Machine-learning estimates, not calculations

HfZrO4 in Pc, P on Hf's site next to Zn on Zr's site, an ordered alloy by ML-predicted HSE06 => E_bind (P(Hf)′′′ + Zn(Zr)′′ → (P(Hf)-Zn(Zr))′′′′′, > 0 is attractive) -0.3 eV
sapphire (aluminum oxide), C replacing O adjacent to Ta replacing Al by ML-predicted HSE06 => E_bind (C(O)′ + Ta(Al)•• → (C(O)-Ta(Al))•, > 0 is attractive) 2.26 eV
CuAu-type In₀.₅Ga₀.₅As, Li replacing In adjacent to Mg replacing Ga, compositionally ordered alloy by ML-estimated HSE06 => E_bind (Li(In)′ + Mg(Ga)′ → (Li(In)-Mg(Ga))′′, > 0 is attractive) -0.13 eV
InGaZnO4 in P2/m, Mn on Zn's site next to W on In's site, an ordered alloy by estimated HSE06 => E_bind (neutral pair from neutral constituents, > 0 is attractive) 0.07 eV
zinc telluride, O replacing Te adjacent to C in an interstitial position by ML-HSE06 => E_bind (O(Te)× + Cᵢ• → (O(Te)-Cᵢ)•, > 0 is attractive) 1.04 eV
bixbyite indium(III) oxide, Re replacing In adjacent to Zn replacing In by surrogate HSE06 => E_bind (neutral pair from neutral constituents, > 0 is attractive) 2.46 eV
rutile germania in P4₂/mnm, Li replacing Ge adjacent to Mg replacing Ge by ML-estimated HSE06 => E_bind (Li(Ge)′ + Mg(Ge)′ → (Li(Ge)-Mg(Ge))′′, > 0 is attractive) 0.93 eV
gallium(III) arsenide, Se replacing As adjacent to Mn in an interstitial position by ML-HSE06 => E_bind (Se(As)• + Mnᵢ× + e⁻ → (Se(As)-Mnᵢ)×, > 0 is attractive) 0.2 eV
h-boron nitride in P6₃/mmc, In replacing B adjacent to a native B interstitial by ML-HSE06 => E_bind (neutral pair from neutral constituents, > 0 is attractive) 2.3 eV
hexagonal La2O3 in P-3m1, S on O's site next to interstitial Na by ML-predicted HSE06 => E_bind (S(O)•••• + Naᵢ• → (S(O)-Naᵢ)•••••, > 0 is attractive) -0.25 eV
wurtzite ZnO in P63mc, vacancy of Zn next to interstitial N by estimated HSE06 => E_bind (V(Zn)× + Nᵢ•• → (V(Zn)-Nᵢ)••, > 0 is attractive) 3.58 eV
α-quartz silicon dioxide, Mg replacing Si adjacent to a Si monovacancy by ML-predicted HSE06 => E_bind (Mg(Si)′′ + V(Si)′′′ → (Mg(Si)-V(Si))′′′′′, > 0 is attractive) -2.24 eV
tungstenite (tungsten disulphide) in P6₃/mmc, Ge replacing W adjacent to Sn replacing W by estimated HSE06 => E_bind (neutral pair from neutral constituents, > 0 is attractive) -0.03 eV
4H-silicon carbide in P6₃mc, Ge replacing Si adjacent to K replacing C by surrogate HSE06 => E_bind (Fermi level at the conduction band minimum, > 0 is attractive) -0.07 eV
diamond-cubic Ge in Fd-3m, Sn on Ge's site next to interstitial K by ML-HSE06 => E_bind (Sn(Ge)× + Kᵢ• → (Sn(Ge)-Kᵢ)•, > 0 is attractive) 0.06 eV
gallium(III) nitride, Mg replacing Ga adjacent to O in an interstitial position by ML-estimated HSE06 => E_bind (Mg(Ga)′ + Oᵢ′′ → (Mg(Ga)-Oᵢ)′′′, > 0 is attractive) -0.62 eV
alpha-SnO in P4/nmm, vacancy of Sn next to interstitial Mn by estimated HSE06 => E_bind (neutral pair from neutral constituents, > 0 is attractive) 3.83 eV
rhombohedral LaAlO3 in R-3c, Sr on La's site next to Ti on La's site by ML-estimated HSE06 => E_bind (Fermi level in the middle of the gap, > 0 is attractive) 0.27 eV
aluminum nitride, Ag replacing Al adjacent to Ta replacing Al by estimated HSE06 => E_bind (Ag(Al)′ + Ta(Al)•• → (Ag(Al)-Ta(Al))•, > 0 is attractive) 1.27 eV
gallium antimonide, Si replacing Ga adjacent to Li in an interstitial position by ML-HSE06 => E_bind (Si(Ga)• + Liᵢ• → (Si(Ga)-Liᵢ)••, > 0 is attractive) -0.28 eV
disilicon dinitride oxide in Cmc2₁, In replacing Si adjacent to La replacing Si by ML-HSE06 => E_bind (In(Si)× + La(Si)× → (In(Si)-La(Si))×, > 0 is attractive) 0.93 eV
gallium(III) phosphide, Ge replacing Ga adjacent to a P monovacancy by estimated HSE06 => E_bind (neutral pair from neutral constituents, > 0 is attractive) 2.11 eV
monoclinic gallium(III) oxide, Ag replacing Ga adjacent to an O monovacancy by surrogate HSE06 => E_bind (neutral pair from neutral constituents, > 0 is attractive) 4.73 eV
rutile TiO2 in P42/mnm, C on Ti's site next to a vacancy of O by ML-HSE06 => E_bind (C(Ti)× + V(O)•• → (C(Ti)-V(O))••, > 0 is attractive) 0.84 eV